# Values estimated by a neural network (not simulated directly)

- CdZnMg2Se4 (space group I-4), at 300 K: ML-r²SCAN+rVV10 isotopically pure lattice thermal conductivity 7.1 W/(m·K)
- (NOF2)(BF4) (space group P1), at 300 K: ML-r²SCAN+rVV10 isotopically pure lattice thermal conductivity 1.07 W/(m·K)
- PbPt4V2S13 (space group Cc), temp. 300 K: ML-r²SCAN+rVV10 isotopically pure lattice thermal conductivity 2.68 W/(m·K)
- SnGaCdSbS4 (space group P1), temperature: 300: ML-r²SCAN average LTC at 300 K excluding isotope scattering, from r2SCAN Boltzmann transport calculations 1.44 W/(m·K)
- Ca4Sr5F18 (space group I4/m), temp. 300 K: ML-r²SCAN isotopically pure lattice thermal conductivity 3.3 W/(m·K)
- AlFeNiO4 (space group P4_122), temp. 300 K: ML-r²SCAN+U isotopically pure lattice thermal conductivity 25.8 W/(m·K)
- PdNiP2O7 (space group C2/c), temp. 300 K: ML-r²SCAN isotopically pure lattice thermal conductivity 5.5 W/(m·K)
- MgHg3O4 (space group P-1), at 300 K: ML-r²SCAN isotopically pure lattice thermal conductivity 3.4 W/(m·K)
- Nb2BiFrO7 (space group Pmc2_1), temp. 300 K: ML-r²SCAN isotopically pure lattice thermal conductivity 1.82 W/(m·K)
- Sn2SrP2 (space group P6_3/mmc), temp. 300 K: ML-r²SCAN isotopically pure lattice thermal conductivity 7.7 W/(m·K)
- SnFeF4 (space group P-1), temp. 300 K: ML-r²SCAN+U isotopically pure lattice thermal conductivity 1.45 W/(m·K)
- Tb7W3Se2O14F7 (space group R3): ML-r²SCAN average LTC at 300 K excluding isotope scattering, from r2SCAN Boltzmann transport calculations 1.91 W/(m·K)
- HfTaO3N (space group P21), at 300 K: ML-r²SCAN+U isotopically pure lattice thermal conductivity 10.3 W/(m·K)
- Ba3Ca9Ga2Sn2O17 (space group Pm-3m): ML-r²SCAN average LTC at 300 K excluding isotope scattering, from r2SCAN Boltzmann transport calculations 2.25 W/(m·K)
- NaCu3Si2Hg2Se2S6 (space group P-1), temp. 300 K: ML-r²SCAN+rVV10 isotopically pure lattice thermal conductivity 0.59 W/(m·K)
- CuPN2 (space group P1), temperature: 300: ML-r²SCAN average LTC at 300 K excluding isotope scattering, from r2SCAN Boltzmann transport calculations 10.1 W/(m·K)
- Cs2Na6Mg4Sn3Pb (space group P-1), temperature: 300: ML-r²SCAN average LTC at 300 K excluding isotope scattering, from r2SCAN Boltzmann transport calculations 0.58 W/(m·K)
- KCuSn4Te2Pb3S6 (space group P-1), temp. 300 K: ML-r²SCAN isotopically pure lattice thermal conductivity 0.49 W/(m·K)
- Fe2Cs3Br9 (space group P6_3/mmc), temp. 300 K: ML-r²SCAN+U+rVV10 isotopically pure lattice thermal conductivity 0.43 W/(m·K)
- Ba2Zr7O16 (space group R-3), at 300 K: ML-r²SCAN isotopically pure lattice thermal conductivity 5.1 W/(m·K)
- NaKO (space group P4/nmm): ML-r²SCAN average LTC at 300 K excluding isotope scattering, from r2SCAN Boltzmann transport calculations 2.49 W/(m·K)
- Li2Tm2O7B2 (space group P2_1), temp. 300 K: ML-r²SCAN isotopically pure lattice thermal conductivity 3.01 W/(m·K)
- ZnGeAsP (space group I2_12_12_1): ML-r²SCAN average LTC at 300 K excluding isotope scattering, from r2SCAN Boltzmann transport calculations 24.1 W/(m·K)
- MnPtGeO6 (space group P-31c), at 300 K: ML-r²SCAN+U isotopically pure lattice thermal conductivity 18.8 W/(m·K)
- Li2Rb8B18Se19 (space group P-1), temp. 300 K: ML-r²SCAN isotopically pure lattice thermal conductivity 0.318 W/(m·K)
- CdSrBa2Sb2P8 (space group P2_1), temp. 300 K: ML-r²SCAN+rVV10 isotopically pure lattice thermal conductivity 1.45 W/(m·K)
- GeAs2O5 (space group Pbcn), temp. 300 K: ML-r²SCAN isotopically pure lattice thermal conductivity 5.0 W/(m·K)
- SnSi26C27 (space group F-43m), temperature: 300: ML-r²SCAN average LTC at 300 K excluding isotope scattering, from r2SCAN Boltzmann transport calculations 259 W/(m·K)
- Ba2Sb2Se5 (space group Pnma), temp. 300 K: ML-r²SCAN+rVV10 isotopically pure lattice thermal conductivity 0.81 W/(m·K)
- Bi6Sc3AsS6O9 (space group P321): ML-r²SCAN+rVV10 average LTC at 300 K excluding isotope scattering, from r2SCAN Boltzmann transport calculations 1.53 W/(m·K)
- Zn3Zr2Ba12B6O28 (space group R-3m), temp. 300 K: ML-r²SCAN isotopically pure lattice thermal conductivity 1.26 W/(m·K)
- RuLu2O5 (space group P2_1/c), temp. 300 K: ML-r²SCAN isotopically pure lattice thermal conductivity 3.6 W/(m·K)